Properties predicted by machine learning:

orthorhombic Sc3Zn (Immm) | ML-r2SCAN | shear modulus: 42.2 GPa
AcGe3 (P63/mmc) | ML-r2SCAN | shear modulus: 28.2 GPa
hexagonal Ra6Lu2Ti4O17 (P6_3/mmc) | ML-r²SCAN+U | shear modulus: 62 GPa
triclinic CaV2(P2O7)2 (P-1) | ML-r²SCAN+U | shear modulus: 47.0 GPa
hexagonal Ni3Ga2Sn (P-6m2) | ML-r2SCAN | shear modulus: 68 GPa
tetragonal Sb3V2O10 (P4_2/mnm) | ML-r2SCAN | shear modulus: 105 GPa
tetragonal BaGeC2O7 (P4bm) | ML-r2SCAN | shear modulus: 35.5 GPa
monoclinic Ca2HfWO6 (P2_1/c) | ML-r²SCAN+U | shear modulus: 82 GPa
monoclinic La8N7 (C2/m) | ML-PBEsol | shear modulus: 56 GPa
trigonal LaSn2S2 (P-3m1) | ML-r²SCAN+rVV10 | shear modulus: 14.1 GPa
hexagonal Sr3Fe2SO9 (P6_3/mmc) | ML-r2SCAN | shear modulus: 62 GPa
orthorhombic La2Ti5F8Si2 (Cmmm) | ML-r2SCAN | shear modulus: 46.5 GPa